## trigonal HgS [#154], Pd replacing Hg (PdHg), in the growth that favours it most
ML-r2SCAN+rVV10 with HSE06 band edges results
remark: further charges may be stable
formation energy with Fermi level in mid gap: 0.83 eV

## tetragonal AcLi₂BS₄ [#121], S-on-Li antisite defect (SLi), in the growth that favours it most
ML-r2SCAN+rVV10 with HSE06 band edges results
remark: further charges may be stable
formation energy with Fermi level in mid gap: 1.49 eV

## tetragonal ZnBeSi₂P₄ [#82], Ni replacing Zn (NiZn), in the growth that favours it most
ML-r2SCAN with HSE06 band edges results
remark: further charges may be stable
formation energy with Fermi level in mid gap: 0.77 eV

## trigonal AlGeSe₃ [#162], Se vacancy (VSe), in the growth that favours it most
ML-r2SCAN+rVV10 with HSE06 band edges results
remark: further charges may be stable
formation energy with Fermi level in mid gap: 1.23 eV

## SrCa4P8 [C2/m], P vacancy
an ML model of the study of a defect (r2SCAN, against HSE06's band edges) results
remark: further charges may be stable
defect's formation energy in mid-gap, under the growth that favours it: 1.26 eV

## cubic Bi₄Li₃La₃ [#220], H at an interstitial site (Hᵢ)
an ML model of the study of a defect (r2SCAN+rVV10, against HSE06's band edges) results
remark: further charges may be stable
defect's formation energy in mid-gap, under the growth that favours it: 1.06 eV

## monoclinic FeP₄ [#14], N replacing P (NP), in the growth that favours it most
ML-r2SCAN with HSE06 band edges results
remark: further charges may be stable
formation energy with Fermi level in mid gap: 1.74 eV

## WO2 [P63/mmc], Co on W's site, in the growth that favours it most
ML-r2SCAN+rVV10 with HSE06 band edges results
remark: further charges may be stable
formation energy with Fermi level in mid gap: 3.08 eV